Estimates, from a fitted model

# ML-estimated highest phonon frequency [cm-1]; ML-estimated Debye θ [K]; ML-estimated shear modulus G [GPa]; ML-estimated thermal conductivity [W/(cm K)]
LiAu(TeO4)2 (#15) = 805 327 39.4 0.0389
PrPd4Cd2 = 216 240 39.2 0.296
Cs3BiS3 = 306 126 7.2 0.00479
TaP2Br4N16 = 1962 186 6.9 0.0264
CoS1.7Se0.3 = 408 431 59 0.062
NaTlS2 = 323 190 13.9 0.0100
LaPdSb = 177 225 32.7 0.0175
GdLi2ScRu2O7 = 706 420 56 0.0310